Values estimated by a neural network for materials that may not exist

When antisite K on the Th sublattice in monoclinic K4ThMo4O16 in C2/c is calculated with ML-r²SCAN with HSE06 band edges (remark: further charges may be stable), the (−/0) level relative to the valence band maximum is 1.70 eV.